formula, symmetry, functional, result
F-43m GaP (110)/P2/c ScNbO4 (010) heterojunction, -, ML-r2SCAN+rVV10 with HSE06 band edges, valence offset (film less substrate) 3.26 eV
Co2CuNa2RhSe12Th3, "R-3, rhombohedral", ML-r2SCAN+rVV10, estimated band gap 0.43 eV